| Crystal | Symmetry | Theory | Interband ε_2 at 0.75 eV |
|---|---|---|---|
| Y2IrIn | Cmcm | ML-DFT (r2SCAN) | 44 |
| Dy2Mn3Cu9P7 | P-6 | ML-DFT (r2SCAN) | 14 |
| Y3HfRh4 | P4/mmm | ML-DFT (r2SCAN) | 44 |
| Mg6GeAu2Te3 | C2/m | ML-r2SCAN+rVV10 | 11 |
| ordered Zr0.5Ti0.5Ga3 | P4/mmm | ML-DFT (r2SCAN) | 46 |
| Sc3OS2 | P-3m1 | ML-r2SCAN+rVV10 | 30 |
| Sc5TiN6 | C2/m | ML-DFT (r2SCAN) | 1.0 |
| VCrTi2 | I4/mmm | ML-DFT (r2SCAN) | 37 |